* Ag2HgGeTe2S2 [C2], P on S's site, in the growth that favours it most: ML-r2SCAN+rVV10 with HSE06 band edges (remark: further charges may be stable) formation energy at the VBM for charge state 0 1.2 eV
* silver tetrafluoroaurate [I4/mcm], point defect Te_F, in the growth that favours it most: ML-r2SCAN with HSE06 band edges (remark: further charges may be stable) formation energy at the VBM for charge state 0 3.5 eV
* stannous selenide [Pnma], point defect In_Sn, in the growth that favours it most: ML-r2SCAN+rVV10 with HSE06 band edges (remark: further charges may be stable) formation energy at the VBM for charge state 0 0.7 eV
* NaNdS2 [R-3m], interstitial Na, in the growth that favours it most: ML-r2SCAN+rVV10 with HSE06 band edges (remark: further charges may be stable) formation energy at the VBM for charge state 0 1.1 eV
* Cs₂Ba₂Tl₂Sn₂Ge₂Se₁₁ [P1̄], point defect V_Ge, in the growth that favours it most: ML-r2SCAN+rVV10 with HSE06 band edges (remark: further charges may be stable) formation energy at the VBM for charge state 0 1.3 eV
* ordered In₀.₅Al₀.₅P [I4̄2d], point defect V_In, in the growth that favours it most: ML-r2SCAN with HSE06 band edges (remark: further charges may be stable) formation energy at the VBM for charge state 0 3.9 eV
* γ-lithium tetrathiophosphate, point defect Si_P, in the growth that favours it most: ML-r2SCAN with HSE06 band edges (remark: further charges may be stable) formation energy at the VBM for charge state 0 1.0 eV
* ordered CdTe₀.₈₇₅Se₀.₁₂₅ [F4̄3m], point defect Mg_Cd, in the growth that favours it most: ML-r2SCAN+rVV10 with HSE06 band edges (remark: further charges may be stable) formation energy at the VBM for charge state 0 0.1 eV